Surrogate-model predictions

When the I4/mmm ZrH₂(101)/Cmcm ZrSi₂(001) interface is calculated with estimated r2SCAN+rVV10, the W_sep is 2.17 J/m^2.
We ran estimated r2SCAN+rVV10 on Ce(111) on YF3(111) (β-YF3 structure) (remark: this method failed a lab check: a work of adhesion's change between two substrates) and found that its W_sep is 1.09 J/m^2.